Estimates for ideal, clean interfaces

Q: What does surrogate r²SCAN+rVV10 give for Pm-3m LaPd3(100) on P6/mmm TaB2(10-11)?
A: The work of separation is 3.25 J/m².

Q: What does surrogate r²SCAN+rVV10 give for Pd2B(110) grown on Ca3SiO(001) (remark: this method failed a lab check: work of separation)?
A: The work of separation is 2.41 J/m².

Q: What does surrogate r²SCAN+rVV10 give for Fe(111) grown on Mo3Te4(01-12)?
A: The work of separation is 1.9 J/m².

Task: estimate the surrogate r²SCAN+rVV10 result for P42/ncm AuI(001) on Pm-3m Mg3NF3(100).
Answer: work of separation 0.28 J/m²

Q: What does surrogate r²SCAN+rVV10 give for LaCu2(10-11) grown on Pd4S(100)?
A: The work of separation is 3.31 J/m².

Task: estimate the surrogate r²SCAN+rVV10 result for Ti2O3(0001) grown on HoHg(111).
Answer: work of separation 2.99 J/m²

Q: What does surrogate r²SCAN+rVV10 give for I-42d CaGeN2(110) on Cmce Ta3I7(001)?
A: The work of separation is 0.28 J/m².

Q: What does surrogate r²SCAN+rVV10 give for Im-3m Li(110) on Fd-3m CoCr2O4(110) (remark: this method failed a lab check: work of separation)?
A: The work of separation is 3.09 J/m².